Estimated by a model fitted to DFT

compound	space group	case	functional	result
β-Ga2O3	C2/m	vacancy of O next to interstitial Cr	ML-estimated HSE06	binding energy for E_F pinned at the host's own trapped hole's level -1.51 eV
3C-SiC	-	P_Si substitutional defect with a single Cl atom replacing C as its nearest neighbour	ML-predicted HSE06	binding energy of the complex formed via Cl_C(+1) + P_Si(+1) + e⁻ → Cl_C–P_Si(+1) 0.79 eV